Machine-learning estimates, not calculations

Task: estimate the surrogate r²SCAN+rVV10 result for I41md NbAs(101) on Fm-3m ZrC(100).
Answer: ideal work of separation (W_sep) 2.2 J/m²

Task: estimate the surrogate r²SCAN+rVV10 result for NdGa₂ (0001) on top of TiB₂ (101̄2).
Answer: ideal work of separation (W_sep) 3.3 J/m²

Q: What does surrogate r²SCAN+rVV10 give for Fm-3m Cu(100) on P-3m1 Ta2C(10-10)?
A: The ideal work of separation (W_sep) is 4.4 J/m².

Task: estimate the surrogate r²SCAN+rVV10 result for Im-3m Li(100) on P42/nmc HfO2(100) (remark: this method failed a lab check: work of separation).
Answer: ideal work of separation (W_sep) 1.5 J/m²

Task: estimate the surrogate r²SCAN+rVV10 result for NbP (103) on top of Mg (0001).
Answer: ideal work of separation (W_sep) 1.8 J/m²

Q: What does surrogate r²SCAN+rVV10 give for the Si-ended 312 MAX-type Ti₃SiC₂ (0001)/Fe (110) interface (remark: this method has passed no lab check, and failed one on pairs that react)?
A: The separation work is 4.5 J/m².

Task: estimate the surrogate r²SCAN+rVV10 result for ThN (100) on top of Ti₃SiC₂ (0001).
Answer: ideal work of separation (W_sep) 2.9 J/m²

Q: What does surrogate r²SCAN+rVV10 give for CoPt (001) on top of rhombohedral InSe (0001) (remark: this method failed a lab check: work of separation)?
A: The ideal work of separation (W_sep) is 1.3 J/m².

Q: What does surrogate r²SCAN+rVV10 give for Fd-3m TiW(110) [bcc (110)] on Fm-3m LaSe(100)?
A: The ideal work of separation (W_sep) is 2 J/m².

Q: What does surrogate r²SCAN+rVV10 give for Sc₅Ge₃ (101̄0) on top of Mo₅Ge₃ (110)?
A: The ideal work of separation (W_sep) is 3.2 J/m².

Q: What does surrogate r²SCAN+rVV10 give for TiO (001) on top of Nb₃Si₂ (111)?
A: The ideal work of separation (W_sep) is 3 J/m².

Task: estimate the surrogate r²SCAN+rVV10 result for RuAl (100) on top of AlGaAs₂ (112) [zincblende (110)] (remark: this method failed a lab check: work of separation).
Answer: ideal work of separation (W_sep) 3.9 J/m²

Task: estimate the surrogate r²SCAN+rVV10 result for Ti₃Ge (101) on top of TaN (101̄0) [P6̄2m].
Answer: ideal work of separation (W_sep) 5 J/m²

Q: What does surrogate r²SCAN+rVV10 give for YGe (010) on top of Ti₆Ge₅ (011)?
A: The ideal work of separation (W_sep) is 2.3 J/m².

Task: estimate the surrogate r²SCAN+rVV10 result for NdGa₂ (101̄2) on top of ZrSi₂ (001).
Answer: ideal work of separation (W_sep) 2.1 J/m²

Task: estimate the surrogate r²SCAN+rVV10 result for I4/mcm CuAl2(110) on Fm-3m YH2(111).
Answer: ideal work of separation (W_sep) 1.6 J/m²

Q: What does surrogate r²SCAN+rVV10 give for the CrB-type YSi (010)/AgMg (110) interface (remark: this method has passed no lab check, and failed one on pairs that react)?
A: The separation work is 1.5 J/m².

Task: estimate the surrogate r²SCAN+rVV10 result for the rutile-type RuO₂ (110)/CoAl (110) interface (remark: this method has passed no lab check, and failed one on pairs that react).
Answer: separation work 3.1 J/m²

Q: What does surrogate r²SCAN+rVV10 give for Fm-3m NdTe(100) on 6H SiC(0001)B (remark: this method failed a lab check: work of separation)?
A: The ideal work of separation (W_sep) is 2.5 J/m².

Q: What does surrogate r²SCAN+rVV10 give for AuSn₄ (010) on top of ScNi₂ (100)?
A: The ideal work of separation (W_sep) is 2.7 J/m².

Q: What does surrogate r²SCAN+rVV10 give for ZnP₂ (001) on top of Ba₂OTe (001)?
A: The ideal work of separation (W_sep) is 0.7 J/m².

Q: What does surrogate r²SCAN+rVV10 give for P63/mmc SrIn2P2(0001) on Fmmm Cs2P3(111)?
A: The ideal work of separation (W_sep) is 0.6 J/m².

Task: estimate the surrogate r²SCAN+rVV10 result for SrMg (110) on top of HoTl (110).
Answer: ideal work of separation (W_sep) 1.5 J/m²

Q: What does surrogate r²SCAN+rVV10 give for Fd-3m ZrMo2(111) on Pm-3m SrMnO3(111) (remark: this method failed a lab check: work of separation)?
A: The ideal work of separation (W_sep) is 4.5 J/m².